Rough figures, taken from calculations and perturbed at random

approximate HSE06 run on HfO2 (Pca21), Sc on Hf's site next to Sc on Hf's site (remark: the host may rearrange around Sc_Hf–Sc_Hf(+1); the host may rearrange around Sc_Hf(+1)) finished: binding energy (positive if they attract) (Fermi level at the host's own trapped hole's level) = 1.06 eV
approximate HSE06 run on 4H-SiC (P63mc), P on C's site next to S on C's site finished: transition level above valence band (+2/+1) = 2.1 eV